According to ML-r2SCAN with HSE06 band edges, Ta3B4 on H-terminated diamond(110) (remark: this method failed a lab check) has an electron barrier of 4.9 eV.